Estimated by a model fitted to DFT

Within ML-estimated r²SCAN+rVV10, tetragonal Ti₅Te₄(110) with a cubic RuAl(110) overlayer is found to have a work of separation per unit area of 2 J/m^2.

tetragonal NbAs(001) with an orthorhombic Pd₃Te₂(010) overlayer was studied in ML-estimated r²SCAN+rVV10, where its work of separation per unit area equals 3.3 J/m^2.